Rough figures, taken from calculations and perturbed at random.

Turning to interstitial bromine at the interface of Si0.75Ge0.25 grown on (110)-oriented silicon (1.19×10¹⁴/cm²) (remark: another sort of site lies lower; the alloy is an ordered stand-in), the approximate HSE06 impurity segregation energy (interface minus bulk Si0.75Ge0.25) amounts to 0.0 eV.
The entry for Ga_Ge on the film side of the a-Ti0.33(Si,Ge)0.67/Si0.5Ge0.5 contact (sample 3, site 6, neighbors: 3 Ti + 1 Ge + 2 Si) records the approximate r2SCAN (VASP, relaxed) n-SBH change as about -0.1 eV.
Density functional theory with approximate r2SCAN+rVV10 with HSE06 band edges puts the valence band lineup (bottom layer measured from the top layer) for CdI2 on HfSe2 (remark: this method failed a lab check: barrier for holes) at 1.04 eV.
Estimated 3D migration barrier for Zr hopping between interstitial positions in ordered zinc-blende Si0.5Ge0.5 (q=+1, unpaired electrons: 3) (remark: If the spin changes on the way, to 1 unpaired electrons, the barrier in r2SCAN could be as low as 1.99 eV; If the spin changes on the way, to 1 unpaired electrons, the barrier in HSE06 could be as low as 2.05 eV) (approximate HSE06): about 1.91 eV.
Approximate r2SCAN puts the impurity segregation energy (interface minus bulk GaAs) for the Sc-on-Ga or Sc-on-In substitutional defect at the interface of In0.5Ga0.5P on (001) GaAs (0.78×10¹⁴/cm²) at -0.39 eV.
Density functional theory with approximate r2SCAN puts the E_rel (lowest found at r = 5.15 Å, q = +2, zero at the nearest pair) for the F_O-Hf_La complex in hexagonal lanthana at about 0.5 eV.
Result for Cr hopping between interstitial positions in corundum aluminum oxide (q=+3, unpaired electrons: 3) (remark: 1 of the search's elastic bands or relaxations gave no result, which could hide a lower path), approximate r2SCAN level, three-dimensional diffusion barrier (upper limit): 3.54 eV.
The E_bind for (C_O–W_Hf)^{•••••} formed from C_O^{•••} + W_Hf^{••} (energy released on pairing) obtained with approximate HSE06 for C on O's site next to W on Hf's site in monoclinic HfO2 (P21/c) (remark: C_O–W_Hf(+5) has rearranged away from the named sites; C_O–W_Hf can rearrange into a lower defect) is 0.12 eV.
[approximate HSE06] The impurity segregation energy (interface minus bulk Si0.25Ge0.75) for In substituting for Ge or Si at the interface of Ge grown on Si0.25Ge0.75(001) (1.59×10¹⁴/cm²) (remark: the alloy is an ordered stand-in) is about -0.09 eV.
With the approximate dielectric-dependent hybrid + SOC functional, the valence band lineup (first layer measured from the second layer) for the SrZrO3/Pb0.5Sr0.5HfO3 interface on Sr0.5Pb0.5HfO3(001) works out to -1.26 eV.
The value we adopt for the approximate HSE06 (1+/0) charge transition level below the CBM of the Mg_Zn-V_Zn complex in zinc oxide is 2.23 eV.
System: P hopping between interstitial positions in bixbyite scandia (q=+5) (remark: r2SCAN's barrier changed by -0.66 eV from the smaller supercell to the larger, so it may not be converged in the cell's size); functional: approximate r2SCAN; 3D migration barrier: about 2.48 eV.
The metastable (0/1−) charge transition level above the VBM that approximate HSE06 assigns to the Y_Zr-V_O complex in tetragonal zirconium silicate (No. 141) is about 3.07 eV.
